These calculated values have been blurred a little, so none is exact

4H-SiC in P63mc, complex of a B_C substitution and nitrogen in place of one carbon atom by approximate HSE06 → transition level above valence band (+1/0) 0.25 eV